Machine-learning estimates, not calculations

* hexagonal YGa2 (0001)/trigonal Sb2Te (0001) interface: ML-estimated r2SCAN+rVV10 work of separation (WoS) 2.12 J m⁻²
* cubic TbAs (100)/cubic InP (110) interface: ML-estimated r2SCAN+rVV10 (remark: this method failed a lab check: work of separation) work of separation (WoS) 0.87 J m⁻²
* cubic PtAl (110)/tetragonal PbTiO3 (100) interface: ML-estimated r2SCAN+rVV10 (remark: this method failed a lab check: work of separation) work of separation (WoS) 1.86 J m⁻²
* K (110) coating on V-terminated 211 MAX-type V2AlC (0001): ML-estimated r2SCAN+rVV10 (remark: this method has passed no lab check, and failed one on pairs that react) interfacial cleavage energy 1.04 J m⁻²
* orthorhombic Ag2GeS3 (100)/cubic KBr (110) interface: ML-estimated r2SCAN+rVV10 work of separation (WoS) 0.27 J m⁻²
* Im-3m Nb(110) on R-3m RbLaS2(10-14): ML-estimated r2SCAN+rVV10 (remark: this method failed a lab check: work of separation) work of separation (WoS) 1.2 J m⁻²
* cubic Fe3Al (110)/hexagonal InGaO3 (0001) interface: ML-estimated r2SCAN+rVV10 (remark: this method failed a lab check: work of separation) work of separation (WoS) 2.47 J m⁻²
* I4/mmm WSi2(110) on P63/mmc Nb2AlC(0001): ML-estimated r2SCAN+rVV10 work of separation (WoS) 5.1 J m⁻²
* cubic Na3OCl (110)/orthorhombic Bi2SiO5 (110) interface: ML-estimated r2SCAN+rVV10 work of separation (WoS) 1.18 J m⁻²
* cubic HfMo2 (111)/cubic TbMg (110) interface: ML-estimated r2SCAN+rVV10 work of separation (WoS) 3.06 J m⁻²
* Pnnm NiSb2(110) on P-4m2 AlInP2(100) [zincblende (110)]: ML-estimated r2SCAN+rVV10 (remark: this method failed a lab check: work of separation) work of separation (WoS) 1.25 J m⁻²
* tetragonal FePt (001)/monoclinic Cu2GeSe3 (010) interface: ML-estimated r2SCAN+rVV10 (remark: this method failed a lab check: work of separation) work of separation (WoS) 2.73 J m⁻²
* hexagonal ZrB2 (10-11)/trigonal TiS2 (0001) interface: ML-estimated r2SCAN+rVV10 (remark: this method failed a lab check: work of separation) work of separation (WoS) 1.7 J m⁻²
* Pb (111) coating on scheelite-type HfGeO4 (001): ML-estimated r2SCAN+rVV10 (remark: this method failed a lab check: a work of adhesion's change between two substrates) interfacial cleavage energy 0.47 J m⁻²
* P4/mmm MnPt(110) on Fm-3m CoSi2(111): ML-estimated r2SCAN+rVV10 work of separation (WoS) 3.42 J m⁻²
* tetragonal Fe2B (101)/tetragonal BaS3 (100) interface: ML-estimated r2SCAN+rVV10 (remark: this method failed a lab check: work of separation) work of separation (WoS) 1.86 J m⁻²